## intermetallic Sr2PdBi2 (C2/m, #12)
ML-r2SCAN+rVV10 results
density of states at the Fermi level: 0.432 per eV per atom

## intermetallic Ga8Cu2Y (P4/mmm, #123)
ML-r2SCAN results
density of states at the Fermi level: 0.340 per eV per atom

## TmPdGe (Imm2)
ML-r2SCAN results
density of states at the Fermi level: 0.340 per eV per atom

## BaHf6N8 (P2/m)
ML-r2SCAN+rVV10 results
density of states at the Fermi level: 0.154 per eV per atom

## HfZr2Zn2 (P4/mbm)
ML-r2SCAN results
density of states at the Fermi level: 1.10 per eV per atom

## La6H6Ir2Pt2Rh3Au9 (P-6, #174)
ML-r2SCAN results
density of states at the Fermi level: 0.319 per eV per atom

## Sr2GeCuP4 (Amm2)
ML-r2SCAN results
density of states at the Fermi level: 0.227 per eV per atom

## Zr6CP2 (P-62m, #189)
ML-r2SCAN results
density of states at the Fermi level: 0.401 per eV per atom

## CaSc2Ga9 (P4/mmm)
ML-r2SCAN results
density of states at the Fermi level: 0.408 per eV per atom

## CuNiTe2 (copper nickel telluride) (Cmc2_1, #36)
ML-r2SCAN results
density of states at the Fermi level: 0.524 per eV per atom

## Zr3Au (Cmcm)
ML-r2SCAN results
density of states at the Fermi level: 0.95 per eV per atom

## Zr2NPd3Y4 (P-4m2, #115)
ML-r2SCAN results
density of states at the Fermi level: 0.78 per eV per atom

## Pd6CuSb2 (palladium copper antimonide) (P4_2/mnm, #136)
ML-r2SCAN results
density of states at the Fermi level: 0.409 per eV per atom

## Ti2SiS5 (C2/m, #12)
ML-r2SCAN+rVV10 results
density of states at the Fermi level: 0.293 per eV per atom

## Zn9Ni7Sb2Au (Pmmm, #47)
ML-r2SCAN results
density of states at the Fermi level: 0.395 per eV per atom

## intermetallic ScHfPdCu (F-43m, #216)
ML-r2SCAN results
density of states at the Fermi level: 0.72 per eV per atom